Surrogate-model predictions

| compound | symmetry | case | theory | remark | result |
|---|---|---|---|---|---|
| InGaZnO4 | P2/m | Sn_Ga-N_i pair, an ordered alloy | ML-HSE06 | - | reaction energy gain for Sn_Ga(+1) + N_i(+1) → Sn_Ga–N_i(+2) -0.6 eV |
| LaAlO3 | R-3c | N migration by the interstitial mechanism, rhombohedral, charge +1 | ML-r2SCAN | - | migration energy 1.79 eV |
| wurtzite GaN | P63mc | oxygen in place of one nitrogen atom next to yttrium on the gallium site | ML-HSE06 | - | binding energy of the +1 complex 0.45 eV |
| rutile GeO2 | - | Na in place of one Ge atom next to substitutional Sr on the Ge sublattice | ML-estimated HSE06 | - | fixed-charge binding energy (q = -4) -0.42 eV |
| bromellite (BeO) | - | nearest-neighbour pair of a single Cr interstitial and the Cl interstitial | ML-estimated HSE06 | - | binding energy of the +3 complex -0.95 eV |
| zinc-blende GaAs | - | nearest-neighbor pair of a Cr_i interstitial and F substituting for As | ML-HSE06 | - | binding energy for all-neutral constituents 1.29 eV |
| WS2 | - | Bi on interstitial sites [+3], bulk 2H | surrogate r2SCAN | - | migration barrier 1.59 eV |
| SrTiO3 | I4/mcm | interstitial As diffusion, tetragonal, charge +5 | ML-predicted r2SCAN | - | migration barrier 1.84 eV |
| zinc-blende SiGe | F-43m | first-neighbour pair formed by Pd occupying one Si site and Pd on the Si sublattice, an ordered alloy | ML-estimated HSE06 | shallow levels aren't counted | ε(-1/-2) referenced to the valence band edge 0.76 eV |
| monoclinic HfO2 | - | complex of Cd at a Hf site and Sc substituting for Hf | estimated HSE06 | - | binding energy for Cd_Hf(-2) + Sc_Hf(-1) → Cd_Hf–Sc_Hf(-3) -0.33 eV |
| bixbyite In2O3 | Ia-3 | Hf on In's site next to interstitial vanadium (V, which isn't a vacancy) | ML-predicted HSE06 | - | Eb (Fermi level at the host's own trapped hole's level, energy cost of separating the pair) -1.07 eV |
| monoclinic Ga2O3 | - | complex of substitutional Na on the Ga sublattice and an extra, interstitial Li atom | ML-HSE06 | shallow levels aren't counted | transition level above valence band (+2/+1) 0.32 eV |
| monoclinic ZrO2 | - | nearest-neighbor pair of substitutional W on the Zr sublattice and Cd substituting for Zr | ML-predicted HSE06 | - | charge-conserving binding energy for Cd_Zr(-2) + W_Zr(-1) → Cd_Zr–W_Zr(-3) -0.18 eV |
| CaF2 | Fm-3m | interstitial tantalum diffusion, fluorite-type, charge +3 | surrogate HSE06 | - | rate-limiting migration barrier 2.28 eV |
| diamond cubic Si | Fd-3m | interstitial Fe and one As atom in place of a host Si atom side by side | ML-HSE06 | - | energy lowering upon pairing, As_Si(+1) + Fe_i(0) → As_Si–Fe_i(+1) -0.01 eV |
| 2H-AlN | - | Li on the Al sublattice paired with an extra Be atom between lattice sites at nearest-neighbour distance | ML-estimated HSE06 | shallow levels aren't counted | depth of the 0/-2 level below the CBM 0.15 eV |